Throughout this document, values are a machine-learned model's estimates of what the named functional would produce, not calculations or measurements. Some random noise has been added.

Going by ML-predicted DFT-HSE06, the total complex binding energy (summed formation energies of the neutral constituents minus that of the neutral cluster) for a vacancy with one Zn and three C on neighbouring lattice sites in silicon-I should be 3.1 eV.
For the Be_Cd–Hf_Cd pair in cadmium telluride, we find the ML-predicted DFT-HSE06 complex binding energy (neutral defects, positive means attraction) to be 0.3 eV.
Checked the ML-predicted DFT-r2SCAN best-site segregation energy for an interstitial copper atom at the interface that Ge(001) forms with LaSi (remark: an idealized interface) and got -1.8 eV.
Estimated work of separation after relaxation for Al(001) on B-terminated aluminium diboride-type AlB2(0001) with oxygen at 0.55 monolayer coverage trapped beneath the film (remark: not checked against measurements) (ML-predicted DFT-r2SCAN): about 1.26 J m-2.
Q: What is the ML-predicted DFT-r2SCAN dopant segregation energy for interstitial tantalum in the interfacial region of TaGe2/Ge(111) (remark: an idealized interface)? A: -3.87 eV.
With the ML-predicted DFT-r2SCAN functional, the segregation energy (best interface site versus semiconductor bulk, negative values favour pile-up) for a single nitrogen atom replacing Ge at an interface site in the PtGe2 (CaCl2 type)/Ge(111) stack (remark: an idealized interface) works out to -1.6 eV.
This section concerns TaN(11-20) (ε-TaN type) covered first with manganese at a coverage of 0.14 ML and then with CoAl(110) (remark: not checked against measurements), whose film-substrate work of separation (including relaxation, with the impurity remaining on the surface where it is more stable) in ML-predicted DFT-r2SCAN is about 1.7 J m-2.
Within ML-predicted r2SCAN+rVV10, the relaxed work of separation (impurity left on the energetically preferred surface) for an overlayer of Sn(100) on fluorite-type CoSi2(111) with 9.8 fluorine atoms per square nanometre at the buried interface (remark: this method has passed no lab check, and failed one on pairs that react) comes to 0.5 J m-2.
The binding energy (positive if they attract) (between neutral defects) for a complex of Sb replacing Al and a vanadium interstitial defect in aluminum nitride (AlN), according to ML-predicted DFT-HSE06, is about 0.5 eV.
Checked the ML-predicted DFT-HSE06 association energy (positive means attraction) for neutral pair from neutral constituents for vanadium incorporated on the silicon sublattice complexed with yttrium incorporated on the germanium sublattice in zinc-blende Si₀.₅Ge₀.₅ (an ordered alloy) and got 3.2 eV.
For the Ca-vacancy pair (Ca_Sc–V_Sc) in C-type Sc2O3, ML-predicted DFT-HSE06 gives the binding energy (positive if they attract) (between neutral defects) as -1.3 eV.
